Machine-learning estimates, not calculations

crystal, method, remark, work of separation [J/m²]
Zn(0001) on CaWO4(112) (scheelite structure), surrogate r2SCAN+rVV10, this method failed a lab check: a work of adhesion's change between two substrates, 0.4
Im-3m Ir3Ge7(100) on P42/mnm CoGa3(001), surrogate r2SCAN+rVV10, -, 2.6